compound & symmetry & system & theory & remark & ionization potential [eV] \\
\hline
C4H20B6N2O14 & P-1 & (11-3) surface & ML-r²SCAN+rVV10 & - & 6.57 \\
LaO12Sr3V3 & Cm & (51-2) slab & ML-DFT (r2SCAN) & - & 6.67 \\
CuCoV4O12 & P1 & (10-1) surface & ML-r²SCAN+U & - & 7.72 \\
AgAl4InTe8 & C2 & (101) slab & ML-DFT (r2SCAN) & - & 5.47 \\
ordered Ba2Ge0.5Si0.5S4 & Pmc21 & (110) slab & ML-DFT (r2SCAN) & - & 5.14 \\
As2NiO6 & P-31m & (10-12) slab & ML-r²SCAN+U & - & 7.48 \\
KErMo2O8 & Pbcn & (001) surface & ML-DFT (r2SCAN) & 4f levels left out & 7.04 \\
ordered Cd0.25Zn0.75Se & C2 & (110) slab & ML-r²SCAN+rVV10 & - & 6.00 \\
K2Po4Rb2Zr & P212121 & (010) slab & ML-r²SCAN+rVV10 & - & 3.94 \\
CaInLiMgS4 & Pc & (110) slab & ML-DFT (r2SCAN) & - & 6.07 \\
K2Tl(PaO3)5·2H2O & Fdd2 & (111) surface & ML-DFT (r2SCAN) & - & 5.83 \\
cesium pertechnetate & Pbcn & (010) slab & ML-r²SCAN+rVV10 & - & 7.64 \\
SrPdO3 & P63cm & (11-20) surface & ML-DFT (r2SCAN) & - & 4.41 \\
Al4GeO8 & C2/m & (20-1) slab & ML-DFT (r2SCAN) & - & 8.55 \\
Ge3O9Y2 & P63/m & (11-20) slab & ML-r²SCAN+rVV10 & - & 6.99 \\
Bi4Pb3S21Y8 & C2/m & (20-1) slab & ML-r²SCAN+rVV10 & - & 5.60 \\